Estimates, from a fitted model

Columns: ML-estimated bulk modulus [GPa]; ML-estimated Debye temperature [K]; ML-estimated highest zone-center phonon frequency [cm⁻¹]; ML-estimated enthalpy of formation from the elements [eV per atom]
CsLaO2: 67, 270, 400, -2.86
B2Ir: 310, 420, 840, -0.17
Eu3Ti2O7: 150, 450, 600, -3.46
RhAu: 210, 250, 180, 0.12
FeO3Rh: 220, 500, 650, -1.34
Gd1.78La0.22O3: 140, 380, 590, -3.79
LaH2O5Br: 52, 310, 2000, -1.43
MnSi(OH)6 (No. 86): 57, 500, 3200, -1.67
Ce2Zr2O7: 170, 490, 670, -3.85
Sc2TeI: 50, 230, 240, -1.22
Pt0.0754Mn0.8676O: 150, 450, 500, -1.89
Li7Yb3Pb2O12: 100, 390, 660, -2.45
Tm3SiC: 100, 340, 470, -0.74
Ce0.2Ho0.8: 37, 160, 140, -0.06
Al2Ag2HgTeSe4: 43, 180, 400, -0.55
Co3Mo2.88W0.12N: 340, 470, 540, -0.18
Er0.7Tm0.3: 45, 190, 130, -0.10
RbPrS1.95O0.05: 43, 250, 270, -2.11
Ce5In2Rh: 46, 170, 180, -0.58
Sm2Al2ZnO7: 180, 540, 770, -3.39
Ti0.6B1.97Ru0.4: 250, 850, 900, -0.74
Be3Al1.9Cr0.1Si6O18: 170, 800, 1200, -3.16
CsK2FeP2O8: 50, 360, 1100, -2.43
Co2Ag3AsP2: 110, 260, 400, -0.16